Wherever a method is named below, the value is a machine-learned estimate of what it would give, not a calculation or measurement. Some random noise has been added.

ML-r2SCAN+rVV10 puts the relaxed separation work for the Mo(110)/matlockite-type LaOCl(001) interface with N at 1/3 monolayer coverage (remark: this method failed a lab check: a work of adhesion's change between two substrates) at 0.93 J/m².
Going by ML-HSE06, the pair stabilization energy (energy saved by combining two neutral defects into a neutral complex) for the first-neighbour pair formed by substitutional Ta on the Ti site and the F_i defect in tetragonal SrTiO3 should be 3.57 eV.
We report the ML-r2SCAN bulk-to-interface transfer energy (dopant energy at the best interface site minus that in the semiconductor) for the WSi2/Ge(110) interface with one Au atom in an interstitial position (remark: an idealized interface) as -2.61 eV.
Our ML-HSE06 estimate of the defect-pair binding energy for Si on the Ga sublattice next to Si substituting for P in zinc-blende GaP (remark: all defects neutral) is about 2.4 eV.
We report the ML-r2SCAN energy of segregation (dopant at the optimal interface site minus dopant in the semiconductor) for the IrO2/Si(111) heterointerface hosting Bi occupying one Si site (remark: an idealized interface) as about -2.04 eV.
ML-r2SCAN work of separation after relaxation for the Ga(010)/ζ-Fe2N-type W2C(111) interface after the addition of F at 0.86 monolayer coverage (remark: not checked against measurements): 0.79 J/m2.
System: Bi(0001) deposited over a sheet density of 6.5e14 S atoms per cm² on Ta2Si(101) (CuAl2 structure) (remark: not checked against measurements); functional: ML-r2SCAN; film-substrate work of separation (including relaxation, with the impurity remaining on the surface where it is more stable): 0.2 J/m2.
For the relaxed separation energy per unit area of Au(111) in contact with SrO(001) (rock salt structure) across an interface containing 3.8 atoms of C per square nanometre (remark: this method failed a lab check: a work of adhesion's change between two substrates), ML-r2SCAN+rVV10 yields 1.67 J/m2.
For an overlayer of Mo(110) on Sr-ended SrZrO3(101) (orthorhombic perovskite structure) with 1.0e15 atoms/cm² of Cl at the buried interface (remark: not checked against measurements), the relaxed work of adhesion at the ML-r2SCAN level of theory is 0.47 J/m2.
We consider the B interstitial at the plane of contact between Nb3Ge (A15) and Ge(111) (remark: an idealized interface), for which the ML-r2SCAN interface segregation energy (lowest-energy interface site minus semiconductor bulk site) is -2.7 eV.
